Estimated by a model fitted to DFT

## monoclinic HfO2, 1NN complex of an extra F atom between lattice sites with Nb at a site normally held by Hf
ML-estimated HSE06 results
remark: shallow levels aren't counted
ε(0/-1) above the valence band maximum: 3.97 eV